amorphous 59PbO-41ZrO<sub>2</sub> (mol%) | ML-r2SCAN (remark: a learned potential made the glass) | static k value: 22
amorphous Ga39Zn33Sn17Hf11 oxide | ML-r2SCAN+rVV10 (remark: a learned potential made the glass) | formation energy E<sub>f</sub>: -2.1 eV/atom
a-Ga<sub>56</sub>As<sub>16</sub>Se<sub>18</sub>Te<sub>10</sub> | ML-r2SCAN with HSE06's shift (remark: a learned potential made the glass; this method failed a lab check) | predicted Tauc gap: 0.9 eV
SrLaSn2Al (space group I4mm) | ML-r2SCAN | intraband plasma frequency: 2.9 eV